Estimated by a model fitted to DFT

When tetragonal LuPO4(100) covered by orthorhombic Ti3B4(001) is calculated with surrogate r2SCAN+rVV10 (remark: this method failed a lab check: work of separation), the work of separation is 1.22 J/m².
We ran surrogate r2SCAN+rVV10 on I41/a CaZnF4(112) on F-43m GaP(111)B and found that its work of separation is 0.82 J/m².
We ran surrogate r2SCAN+rVV10 on orthorhombic SrSn(111) covered by cubic Laves phase NdPt2(110) and found that its work of separation is 2.05 J/m².
We ran surrogate r2SCAN+rVV10 on Cmcm VB(010) on P6/mmm ScB2(10-11) and found that its work of separation is 4.63 J/m².
When Pm-3m NiAl(110) on I4/m Nb5Se4(100) is calculated with surrogate r2SCAN+rVV10, the work of separation is 0.79 J/m².
We ran surrogate r2SCAN+rVV10 on hexagonal BeO(10-10) covered by rhombohedral Ni3S2(10-11) (remark: this method failed a lab check: work of separation) and found that its work of separation is 0.54 J/m².
When cubic ZnS(111)A covered by rhombohedral Bi2Te2Se(0001) is calculated with surrogate r2SCAN+rVV10, the work of separation is 0.26 J/m².
When the Sr2TiO4(001)–TiAl(101) interface is calculated with surrogate r2SCAN+rVV10 (remark: this method failed a lab check: a work of adhesion's change between two substrates), the work of separation is 1.26 J/m².
When cubic InSb(110) covered by tetragonal YSi2(001) is calculated with surrogate r2SCAN+rVV10 (remark: this method failed a lab check: work of separation), the work of separation is 0.78 J/m².
When tetragonal BaTiO3(100) covered by ferroelectric orthorhombic ZrO2(110) is calculated with surrogate r2SCAN+rVV10, the work of separation is 1.93 J/m².
We ran surrogate r2SCAN+rVV10 on Fm-3m Ir(100) on P21/m TiS3(10-1) (remark: this method failed a lab check: work of separation) and found that its work of separation is 2.7 J/m².
When hexagonal Ru(10-10) covered by monoclinic ZrTe3(10-1) is calculated with surrogate r2SCAN+rVV10, the work of separation is 2.54 J/m².
When orthorhombic Ta3N5(110) covered by hexagonal TaS2(0001) is calculated with surrogate r2SCAN+rVV10 (remark: this method failed a lab check: work of separation), the work of separation is 0.75 J/m².
We ran surrogate r2SCAN+rVV10 on P63/mmc MnAs(10-10) on Imm2 Cu2SnTe3(121) and found that its work of separation is 0.99 J/m².
We ran surrogate r2SCAN+rVV10 on Fm-3m HoTe(100) on Pm-3n V3Ge(100) and found that its work of separation is 1.88 J/m².
When hexagonal MoS2(0001) covered by bcc Nb(100) is calculated with surrogate r2SCAN+rVV10 (remark: this method failed a lab check: work of separation), the work of separation is 2.13 J/m².
We ran surrogate r2SCAN+rVV10 on Fm-3m YB12(111) on Fm-3m Au(111) and found that its work of separation is 2.49 J/m².
We ran surrogate r2SCAN+rVV10 on rhombohedral Al2O3(0001) covered by rhombohedral Pt3Te4(0001) (remark: this method failed a lab check: work of separation) and found that its work of separation is 0.49 J/m².
We ran surrogate r2SCAN+rVV10 on P63/mmc Pt2B(0001) on R-3m PtTe(0001) and found that its work of separation is 1.99 J/m².
When hexagonal BeO(0001)A covered by C15 LuIr2(111) is calculated with surrogate r2SCAN+rVV10 (remark: this method failed a lab check: work of separation), the work of separation is 3.09 J/m².
When Al(111) on TaN-ended TaN(0001) (ε-TaN structure) is calculated with surrogate r2SCAN+rVV10 (remark: this method has passed no lab check, and failed one on pairs that react), the work of separation is 2.25 J/m².
We ran surrogate r2SCAN+rVV10 on P21/c Ca3WO6(10-1) on P-43m Cu3TaSe4(110) and found that its work of separation is 1.24 J/m².
We ran surrogate r2SCAN+rVV10 on trigonal SrMg2As2(0001) covered by rhombohedral NaTmS2(0001) and found that its work of separation is 0.6 J/m².
We ran surrogate r2SCAN+rVV10 on orthorhombic OsP2(101) covered by L12 ThRh3(100) (remark: this method failed a lab check: work of separation) and found that its work of separation is 4.22 J/m².
When orthorhombic Ta5B6(010) covered by A15 Cr3Si(111) is calculated with surrogate r2SCAN+rVV10, the work of separation is 5.49 J/m².
When hexagonal Ti(0001) covered by cubic LaRh2(110) is calculated with surrogate r2SCAN+rVV10, the work of separation is 4.49 J/m².
When Pmmn CuTe(001) on Pa-3 PdSb2(111) is calculated with surrogate r2SCAN+rVV10, the work of separation is 0.93 J/m².
When rhombohedral Ba3As2O8(0001) covered by rhombohedral Bi3Se4(0001) is calculated with surrogate r2SCAN+rVV10 (remark: this method failed a lab check: work of separation), the work of separation is 0.21 J/m².
We ran surrogate r2SCAN+rVV10 on rhombohedral RbNdSe2(10-14) covered by 413 MAX phase AlTi4N3(0001) (remark: this method failed a lab check: work of separation) and found that its work of separation is 1.56 J/m².
When the TaC(110)–Ir(001) interface is calculated with surrogate r2SCAN+rVV10 (remark: this method has passed no lab check, and failed one on pairs that react), the work of separation is 5.76 J/m².
We ran surrogate r2SCAN+rVV10 on Cmcm DyCl3(010) on Fm-3m BaF2(111) and found that its work of separation is 0.25 J/m².
When orthorhombic BaCO3(101) covered by tetragonal SnO(001) is calculated with surrogate r2SCAN+rVV10, the work of separation is 0.25 J/m².